Output of a DFT surrogate for materials that may not exist (not first-principles results)

We ran ML-DFT (r2SCAN) on the (1 1 0) facet of monoclinic CuZn$_4$O$_5$ (C2/m) (from the bulk band edges) and found that its IP is 5.18 eV.
When tetragonal TaGa$_2$Tc$_2$Ir$_4$O$_{15}$ (P4/mmm) is calculated with ML-DFT (r2SCAN), the E$_{form}$ is -1.50 eV atom⁻¹.
We ran ML-r2SCAN with HSE06's shift on amorphous 73.9ZrO$_2$–8Lu$_2$O$_3$–12.5TiO$_2$–5.7Ta$_2$O$_5$ (mol%) (remark: a learned potential made the glass; this method failed a lab check) and found that its estimated Tauc band gap is 4.55 eV.
We ran ML-hybrid DFT (HSE06) on monoclinic NaZr$_2$Cr$_2$B$_2$F$_{19}$ (P2$_1$) and found that its estimated E$_{gap}$ is 4.00 eV.